Estimated by a model fitted to DFT

Within surrogate r2SCAN+rVV10, Tl(0001) deposited on Ta2Si(101) (remark: this method has passed no lab check, and failed one on pairs that react) is found to have a work of interfacial separation per unit area of 1.68 J m-2.
Within surrogate r2SCAN+rVV10, I-42d CuBSe2(110) on Immm LiC(112) is found to have an interface separation energy of 0.75 J m-2.
NbAs2(10-1) [C2/m] with a NbGe2(0001) [P6222] overlayer was studied in surrogate r2SCAN+rVV10, where its interface separation energy equals 1.91 J m-2.
SrZrN2(10-14) [R-3m] with a CaMoO4(112) [I41/a] overlayer was studied in surrogate r2SCAN+rVV10, where its interface separation energy equals 1 J m-2.
Within surrogate r2SCAN+rVV10, BaZrN2(001) [P4/nmm] with a WC(10-10) [P-6m2] overlayer (remark: this method failed a lab check: work of separation) is found to have an interface separation energy of 1.35 J m-2.
Within surrogate r2SCAN+rVV10, AgScSe2(0001) [P-3m1] with a Rh(110) [Fm-3m] overlayer (remark: this method failed a lab check: work of separation) is found to have an interface separation energy of 1.96 J m-2.
Ba3SiO5(001) [I4/mcm] with a CaMoO4(001) [I41/a] overlayer was studied in surrogate r2SCAN+rVV10, where its interface separation energy equals 0.78 J m-2.
Within surrogate r2SCAN+rVV10, Cu2CdSnS4(001) [I-42m] with a PtGe2(101) [Pnnm] overlayer (remark: this method failed a lab check: work of separation) is found to have an interface separation energy of 0.79 J m-2.